Values estimated by a neural network for materials that may not exist

ML-DFT-r2SCAN gives tetragonal Ir3Mo2Nb (space group P4/mmm) a visible light transmission (VLT) through a 10 nm film of 10.7 %.
ML-DFT-r2SCAN gives monoclinic CrPdZn4 (space group C2/m) a visible light transmission (VLT) through a 10 nm film of 20.9 %.
ML-DFT-r2SCAN gives tetragonal As8IrTa3 (space group P4/mmm) a visible light transmission (VLT) through a 10 nm film of 19.3 %.
ML-DFT-r2SCAN gives cubic AlBa2O6Ti (space group Fm-3m) a visible light transmission (VLT) through a 10 nm film of 97 %.
ML-DFT-r2SCAN predicts that tetragonal AuScY (space group P4/nmm) has a visible light transmission (VLT) through a 10 nm film of 30.4 %.
ML-DFT-r2SCAN gives orthorhombic C2TaTh (space group Amm2) a visible light transmission (VLT) through a 10 nm film of 33.1 %.
ML-DFT-r2SCAN gives orthorhombic CuPt2Sb3Sn3Sr (space group Fmmm) a visible light transmission (VLT) through a 10 nm film of 17.6 %.
ML-DFT-r2SCAN gives orthorhombic Ga8Pt3Ta3 (space group Pmmm) a visible light transmission (VLT) through a 10 nm film of 19.8 %.
ML-DFT-r2SCAN predicts that hexagonal Al4Ca5GaSi5 (space group P-6m2) has a visible light transmission (VLT) through a 10 nm film of 36.6 %.
ML-DFT-r2SCAN predicts that orthorhombic RuSiSm (space group Pnma) has a visible light transmission (VLT) through a 10 nm film of 25.8 %.
ML-DFT-r2SCAN gives Ba7Zn5Si12Rh15 (space group C2/m) a visible light transmission (VLT) through a 10 nm film of 31.5 %.
ML-DFT-r2SCAN predicts that tetragonal Al2MnTi5 (space group I4/mmm) has a visible light transmission (VLT) through a 10 nm film of 17.9 %.